Estimated by a model fitted to DFT

crystal & method & remark & result \\
\hline
Cmc21 WP2(010) on Fm-3m Ag(110) & ML-estimated r2SCAN+rVV10 & - & work of separation per unit area 1.5 J/m2 \\
Pt₂Ge(101̄0) (P6̄2m)/TiSi(210) (Pnma) interface & ML-estimated r2SCAN+rVV10 & - & work of separation per unit area 3.3 J/m2 \\
Au(111) deposited on RuSi(110) & ML-estimated r2SCAN+rVV10 & this method has passed no lab check, and failed one on pairs that react & interface separation energy 2.4 J/m2 \\
CoGa(110) (Pm3̄m)/ZrRh₃(110) (Pm3̄m) interface & ML-estimated r2SCAN+rVV10 & - & work of separation per unit area 4.2 J/m2 \\
Cr₃C₂(101) (Pnma)/Ge(110) (Fd3̄m) interface & ML-estimated r2SCAN+rVV10 & this method failed a lab check: work of separation & work of separation per unit area 2.9 J/m2 \\
Ir₂P(100) (Fm3̄m)/Ba₂CaWO₆(110) (I4/m) interface & ML-estimated r2SCAN+rVV10 & this method failed a lab check: work of separation & work of separation per unit area 2 J/m2 \\
MgAu(110) (Pm3̄m)/CoGa(110) (Pm3̄m) interface & ML-estimated r2SCAN+rVV10 & - & work of separation per unit area 2.4 J/m2 \\
Cu(110) (Fm3̄m)/Ti₂C(110) (Fd3̄m) interface & ML-estimated r2SCAN+rVV10 & - & work of separation per unit area 4.1 J/m2 \\
P4/mbm Mo3B2(100) on I-42d ZnSnSb2(100) & ML-estimated r2SCAN+rVV10 & this method failed a lab check: work of separation & work of separation per unit area 2.7 J/m2 \\
ErMg(100) (Pm3̄m)/LaSeF(101̄0) (P6₃/mmc) interface & ML-estimated r2SCAN+rVV10 & this method failed a lab check: work of separation & work of separation per unit area 1.7 J/m2 \\
P63/mmc Re(0001) on Fm-3m LaMg3(100) & ML-estimated r2SCAN+rVV10 & - & work of separation per unit area 2.8 J/m2 \\
Ni₃Sn₄(100) (C2/m)/Be(101̄1) (P6₃/mmc) interface & ML-estimated r2SCAN+rVV10 & - & work of separation per unit area 2.7 J/m2 \\
PrH₂(111) (Fm3̄m)/Nb(111) (Im3̄m) interface & ML-estimated r2SCAN+rVV10 & - & work of separation per unit area 2.4 J/m2 \\
Au(110) (Fm3̄m)/ZrPtGe(001) (Pnma) interface & ML-estimated r2SCAN+rVV10 & - & work of separation per unit area 2.8 J/m2 \\
Cu₃Al(100) (Pmmn)/Mo(111) (Im3̄m) interface & ML-estimated r2SCAN+rVV10 & - & work of separation per unit area 3.6 J/m2 \\
SrSe(100) (Fm3̄m)/GaS(0001) (P6₃/mmc) interface & ML-estimated r2SCAN+rVV10 & - & work of separation per unit area 0.3 J/m2 \\